Estimates, from a fitted model

Columns: ML-estimated lattice constant [nm]; ML-estimated melting point [K]
Fe3AsH6SrSO14 (space group R3m, no. 160) = 0.823, 920
Zn3Sr2O4Br2 (space group I4/mmm, no. 139) = 0.4955, 1400
Ce25Ir49P33 (space group P-6m2, no. 187) = 0.5905, 1900
Sc0.98Nb0.02Cu2 (space group P63/mmc) = 0.3536, 1200
Eu0.66Ba0.34O (space group Fm-3m, no. 225) = 0.5152, 2200
CsZn13 (space group Fm-3c, no. 226) = 1.208, 870
P5Si3 (space group I4/mcm) = 0.683, 1200
Tm0.92Tb0.08Zn (space group Pm-3m, no. 221) = 0.3799, 1400
Ba3Li2 (space group P42/mnm, no. 136) = 0.848, 680
Pd0.9922Ni0.0203Mn0.975Te1.0125 (space group F-43m) = 0.655, 1200
Ga0.9In0.1P (space group F-43m, no. 216) = 0.5956, 1500
ZnNa(ReO4)3 (space group P63/m, no. 176) = 0.777, 880
CdH3NCl (space group I213, no. 199) = 0.834, 530
Al8SiIr4 (space group I41/acd) = 0.847, 1800
HoCsZnAs2 (space group P-3m1, no. 164) = 0.4606, 1600
Al3GaTe4 (space group I4/mcm) = 0.761, 1100
Zn2TiO(PO4)2 (space group I4cm, no. 108) = 0.930, 1300
MoS1.93Se0.07 (space group P63/mmc) = 0.3154, 1500
Zr0.91Nb0.09Si2 (space group P6/mmm, no. 191) = 0.4208, 2000
DyFe10Mo2 (space group I4/mmm, no. 139) = 0.759, 1600
SiSnZn2As4 (space group I-4, no. 82) = 0.5672, 1200
CaCsCuF6 (space group P-31c, no. 163) = 0.787, 1000
YMgCo2 (space group P63/mmc) = 0.5146, 1300
CeMgSi (space group P-62m, no. 189) = 0.5935, 1600
Cs2P4Ni3O14 (space group P4/n, no. 85) = 0.718, 1500
MnCoMo (space group P-62c, no. 190) = 0.5918, 1600
Cd0.99Hg0.01H14C10N4 (space group P3221, no. 154) = 0.939, 410
Sr4NaSn3S10Cl (space group P63) = 1.012, 1200
KSbH6 (space group R-3, no. 148) = 0.850, 390
Ag0.92Sb0.08 (space group P63/mmc, no. 194) = 0.768, 1000
NaAl3Zn6H42S2O38 (space group R-3) = 1.101, 630
YFe0.598Mn2.392Zn15.24In3.77 (space group Fd-3m, no. 227) = 1.119, 1000